| Crystal | Space group | System | Functional | Remark | IP [eV] |
|---|---|---|---|---|---|
| cubic Pb4P6N12S(211) surface | I-43m, #217 | - | ML-r²SCAN | - | 5.08 |
| orthorhombic Rb2CoPdO4(001) surface | Amm2, #38 | - | ML-r2SCAN+U | - | 2.76 |
| monoclinic Ag2AuIn3O6(31-1) surface | C2/m, #12 | - | ML-r2SCAN+rVV10 | - | 5.44 |
| tetragonal BiMgCl4(102) surface | P4_122, #91 | - | ML-r²SCAN | - | 6.37 |
| tetragonal TiMnIrAl(001) surface | I-4m2, #119 | - | ML-r²SCAN | - | 3.95 |
| orthorhombic Rb5Nb2S4Br9(112) surface | Immm, #71 | - | ML-r2SCAN+rVV10 | - | 5.08 |
| RbAsO2 | Cmce | (131) surface | ML-r2SCAN+rVV10 | - | 4.82 |
| triclinic Tl8SnGe7Te16(112) surface | P-1, #2 | - | ML-r²SCAN | - | 4.72 |
| monoclinic Sb2ReS5(100) surface | P2_1/c, #14 | - | ML-r²SCAN | - | 5.30 |
| tetragonal LaMg2H7(100) surface | P4_12_12, #92 | - | ML-r²SCAN | - | 5.53 |
| trigonal Hg3Cd4S6I2(11-20) surface | P3m1, #156 | - | ML-r2SCAN+rVV10 | - | 6.01 |
| monoclinic GeNb2O5(100) surface | P2_1/c, #14 | - | ML-r²SCAN | - | 5.03 |
| orthorhombic SrTm2Te4(100) surface | Pnma, #62 | - | ML-r2SCAN+rVV10 | 4f levels left out | 4.75 |
| tetragonal BaSnN2(100) surface | P4_12_12, #92 | - | ML-r²SCAN | - | 3.28 |
| tetragonal Rb6Be9Se8S4(001) surface | P4, #75 | - | ML-r²SCAN | - | 2.13 |
| monoclinic NaLiZnTe2(001) surface | P2/m, #10 | - | ML-r2SCAN+rVV10 | - | 3.81 |